Machine-learning estimates, not calculations

formula & theory & remark & result \\
\hline
Mo$_2$C(010)/rhombohedral LaAlO$_3$(0001) interface & ML-predicted r2SCAN+rVV10 & this method failed a lab check: work of separation & separation work 2 J m-2 \\
Ta$_3$N$_5$(110)/AgBr(100) interface & ML-predicted r2SCAN+rVV10 & - & separation work 0.67 J m-2 \\
Ti$_3$B$_4$(001)/Hf(10-10) interface & ML-predicted r2SCAN+rVV10 & - & separation work 3.58 J m-2 \\
CuS$_2$(110)/Ti$_5$Se$_4$(100) interface & ML-predicted r2SCAN+rVV10 & - & separation work 1.57 J m-2 \\
Ti$_3$Al(0001)/Nb(100) interface & ML-predicted r2SCAN+rVV10 & - & separation work 3.91 J m-2 \\
P63/mmc Ti2InN(0001) on P42/mnm MgF2(101) & ML-predicted r2SCAN+rVV10 & this method failed a lab check: work of separation & separation work 1.22 J m-2 \\
Pt$_3$Sn(111) deposited on TaN(10−10) (tungsten carbide structure) & ML-predicted r2SCAN+rVV10 & this method has passed no lab check, and failed one on pairs that react & ideal work of separation (W$_{sep}$) 1.57 J m-2 \\
Zr(0001)/LaZn$_5$(0001) interface & ML-predicted r2SCAN+rVV10 & - & separation work 3.81 J m-2 \\
V$_3$Si(111)/YNi$_2$(111) interface & ML-predicted r2SCAN+rVV10 & - & separation work 3.44 J m-2 \\
Cu$_2$HgSiTe$_4$(001)/TiO$_2$(100) (P4$_2$/mnm) interface & ML-predicted r2SCAN+rVV10 & - & separation work 0.36 J m-2 \\
NiB(111)/NbPd$_3$(001) interface & ML-predicted r2SCAN+rVV10 & - & separation work 4.04 J m-2 \\
R-3m Bi4Se3(0001) on P-4m2 AlInAs2(100) [zincblende (110)] & ML-predicted r2SCAN+rVV10 & this method failed a lab check: work of separation & separation work 0.33 J m-2 \\